Surrogate-model predictions

{"formula": "BaMoO4(101)/RbI(110) interface", "xc": "ML-estimated r2SCAN+rVV10", "ideal work of separation [J m⁻²]": 0.4}
{"formula": "NdPt2(110)/Mg2Ge(110) interface", "xc": "ML-estimated r2SCAN+rVV10", "remark": "this method failed a lab check: work of separation", "ideal work of separation [J m⁻²]": 2.4}
{"formula": "FeSn(10-10)/Se(10-10) interface", "xc": "ML-estimated r2SCAN+rVV10", "remark": "this method failed a lab check: work of separation", "ideal work of separation [J m⁻²]": 1.8}
{"formula": "MoP(10-10)/ScF3(110) interface", "xc": "ML-estimated r2SCAN+rVV10", "remark": "this method failed a lab check: work of separation", "ideal work of separation [J m⁻²]": 0.2}
{"formula": "Pa(110)/Fe2B(001) interface", "xc": "ML-estimated r2SCAN+rVV10", "ideal work of separation [J m⁻²]": 5.1}
{"formula": "Hf5Ge3(0001)/GaAs(111)B interface", "xc": "ML-estimated r2SCAN+rVV10", "remark": "this method failed a lab check: work of separation", "ideal work of separation [J m⁻²]": 2.8}
{"formula": "P-3m1 Ti2O(0001) on Pnma Ir2Si(010)", "xc": "ML-estimated r2SCAN+rVV10", "ideal work of separation [J m⁻²]": 5.9}
{"formula": "LaZn5(0001)/SrSn2As2(0001) interface", "xc": "ML-estimated r2SCAN+rVV10", "ideal work of separation [J m⁻²]": 1.1}